Formula  Space group  Theory  Visible light transmittance of a 10 nm film [%]
AlGa5Cu5Si4  Pmn21  ML-r2SCAN  12.0